At the ML-r2SCAN+rVV10 level, K$_{2}$P$_{2}$S$_{7}$Sm in #5 shows a hole mass of 1.83 m_e.

According to ML-r2SCAN+rVV10, Cs4Ce3YS8 in R-3m has a hole mass of 48 m_e.